Estimates, from a fitted model

Columns: ML-estimated elastic stiffness constant C44 [GPa]; ML-estimated thermal conductivity κ [W/(cm K)]
rhodium orthophosphate = 80 0.12
KCl0.56Br0.44 = 6.1 0.034
B0.9Ga0.1N (P63/mmc) = 13 0.74
Co0.1Ni2.9Ge = 100 0.063
Ce3AlGaN6 = 80 0.049
Co2O3 = 130 0.17
HgTe0.3S0.7 = 17 0.0069
DyW7 = 100 0.40